## WZn on amorphous HfO2
ML-r2SCAN results
remark: a learned potential made the glass; this method failed a lab check
effective work function of the metal on the dielectric: 3.8 eV

## melt-quenched amorphous Si0.76Ta0.17Ti0.07O1.34N0.5
ML-HSE06 results
remark: a learned potential made the glass
predicted band gap including tail states: 3.3 eV

## β-Na2NpO4, (011) slab, from the bulk band edges
ML-r2SCAN+U results
ionization energy: 4.9 eV

## SrSn0.75Ti0.25O3/YInO3 interface, coherently strained to (001)-oriented PrScO3
an ML model of a dielectric-dependent hybrid + SOC results
remark: this method failed a lab check
conduction-band offset (YInO3 minus SrSn0.75Ti0.25O3): 0.2 eV

## La4Ti6AlAg3 (P1)
ML-r2SCAN results
bulk modulus: 63 GPa

## Co5Al2GeC2 (P42/mmc)
ML-r2SCAN results
Drude plasma frequency: 2.9 eV

## Ir2AuAg2 (P4/mbm)
ML-r2SCAN results
Drude plasma frequency: 4.4 eV

## strontium orthogermanate (I4/mmm)
ML-r2SCAN+rVV10 results
E_f: -2.8 eV/atom

## KHg2AlS4 (I222)
ML-r2SCAN+rVV10 results
hole mass: 1.2 m_e

## MgGe2O5 (Pbcn)
ML-HSE06 results
ion-clamped dielectric constant: 3.3

## Sr3SiO5(110) (P4/ncc) on top of TaBO4(110) (I41/amd)
ML-r2SCAN+rVV10 with HSE06 band edges results
valence-band offset (Sr3SiO5 minus TaBO4): 2.3 eV

## Ca7TaN8 (Fm-3m)
ML-PBEsol + SOC results
intrinsic resistivity at 300 K: 102 μΩ-cm

## Ba18Cu8Au3O6 (P1)
ML-r2SCAN results
Drude plasma frequency: 1.2 eV

## Ho8Bi3O8Ge (C2/m)
ML-r2SCAN results
E_f: -3.0 eV/atom

## LaNbO4(22-1) (C2/c) on top of TlBiS2(0001) (R-3m)
ML-r2SCAN+rVV10 with HSE06 band edges results
valence-band offset (LaNbO4 minus TlBiS2): -3.3 eV

## HfGeS3 (Pnma), (001) slab
ML-r2SCAN+rVV10 results
ionization energy: 5.8 eV

## Cs2SnTe3O12 (R-3m)
ML-r2SCAN+rVV10 results
predicted E_gap: 1.6 eV

## Ba3PO4N (P21/c)
ML-r2SCAN results
static k value: 18

## Sr4LaTiNb3O15 (P3m1)
ML-HSE06 results
ion-clamped dielectric constant: 4.5

## Ti3O3N2 (Cmcm), N–O exchange defect, charge: 0
ML-r2SCAN results
ΔE for site exchange of a nearby atom pair: -0.1 eV

## Sc2SnSe (R-3m), (01-12) slab
ML-RPBE results
DFT (RPBE) adsorption energy for H*: 0.1 eV

## V2ZnNi7O13 (P-3c1)
ML-r2SCAN results
ion-clamped dielectric constant: 6.5

## monolayer ZrS3 on Sn(101)
ML-r2SCAN+rVV10 with HSE06 band edges results
remark: this method failed a lab check
Schottky barrier Φ_n: 0.1 eV

## Ba4SnSbO (Cmcm)
ML-r2SCAN+rVV10 results
shear modulus: 18 GPa